Estimated by a model fitted to DFT

At the surrogate r2SCAN+rVV10 level, cubic HfO2 (110) covered by SiO2 (100) [I-42d] shows a work per unit area to separate the interface into two free surfaces of 3.01 J m-2.
At the surrogate r2SCAN+rVV10 level, P4/nmm TaMoN(001) on P6/mmm VB2(10-12) shows a work per unit area to separate the interface into two free surfaces of 3.37 J m-2.
At the surrogate r2SCAN+rVV10 level, P21/c La2SiO5(100) on Fm-3m RbI(100) shows a work per unit area to separate the interface into two free surfaces of 0.64 J m-2.
At the surrogate r2SCAN+rVV10 level, tetragonal RuIn3 (001) covered by cubic Mo (100) (remark: this method failed a lab check: work of separation) shows a work per unit area to separate the interface into two free surfaces of 3.04 J m-2.
According to surrogate r2SCAN+rVV10, Pd(111) on Sn-ended CaSnO3(010) (orthorhombic perovskite structure) (remark: this method failed a lab check: a work of adhesion's change between two substrates) has a reversible work per unit area to separate the interface into two free surfaces of 1.92 J m-2.
At the surrogate r2SCAN+rVV10 level, orthorhombic Nb2C (100) covered by rhombohedral Bi (0001) shows a work per unit area to separate the interface into two free surfaces of 2.09 J m-2.
According to surrogate r2SCAN+rVV10, cubic Ni (100) covered by cubic LaRh2 (100) has a work per unit area to separate the interface into two free surfaces of 3.54 J m-2.
At the surrogate r2SCAN+rVV10 level, rhombohedral Fe2O3 (01-12) covered by orthorhombic InGaN2 (010) [wurtzite (10-10)] shows a work per unit area to separate the interface into two free surfaces of 1.42 J m-2.